Properties predicted by machine learning for real and hypothetical materials (not first-principles results)

crystal, space group, case, functional, remark, result
ZnAlPTe, Pmc21, temperature: 300, ML-DFT-r2SCAN, -, direction-averaged phonon thermal conductivity of the isotopically pure crystal at 300 K from the Boltzmann transport equation with r2SCAN 15.6 W/(m·K)
Si-B-P-Ge-O glass (cation ratio Si:B:P:Ge = 50:26:20:4), -, -, ML-r2SCAN with HSE06's shift, a learned potential made the glass; this method failed a lab check, predicted band gap energy by the Tauc method 6.82 eV